Machine-learning estimates for possibly hypothetical materials (not first-principles results).

ML-r2SCAN+rVV10 predicts that AuS in Fdd2, orthorhombic has a bulk modulus B of 37.4 GPa. ML-RPBE gives the (112) surface of La4Ni3Sn in P4/mmm a NH adsorption energy (RPBE) of -0.83 eV. ML-r2SCAN meta-GGA gives VTi3(110) in P21/m, monoclinic a WF of 3.93 eV. ML-r2SCAN meta-GGA gives the (11-20) surface of Eu3Al4Pd2Au3 in R3m a WF of 3.62 eV. ML-r2SCAN+rVV10 with HSE06 band edges predicts that Nb(110) on ZnAl2O4(001) (spinel structure) has an electron injection barrier of 1.87 eV. ML-r2SCAN+rVV10 predicts that GaMnCuSe3 in C2221, orthorhombic has an enthalpy of formation of -0.65 eV per atom. ML-r2SCAN+rVV10 gives WNa4Se4S in P212121, orthorhombic (at a temperature of 300 K) a lattice thermal conductivity κl in the absence of isotopic disorder of 0.50 W/m·K. ML-r2SCAN meta-GGA gives Al6Au2Pt in P-3, trigonal an estimated E_gap of 0.00 eV. ML-r2SCAN+rVV10 with HSE06 band edges gives the Mg(10-10)/1L-arsenene contact (remark: this method failed a lab check) an electron injection barrier of 0.50 eV. ML-r2SCAN meta-GGA predicts that Au12Sc3Cr in P4/mmm, tetragonal has an intraband plasma frequency of 4.53 eV. ML-r2SCAN meta-GGA predicts that the (010) surface of BaZn2O3 in Cmc21 has a surface energy γ of 0.77 J m⁻². an ML model of a dielectric-dependent hybrid+SOC gives the LaScO3/CaSnO3 interface, pseudomorphic on NaNbO3(001) (remark: this method failed a lab check) an Ec(CaSnO3) - Ec(LaScO3) of -1.95 eV.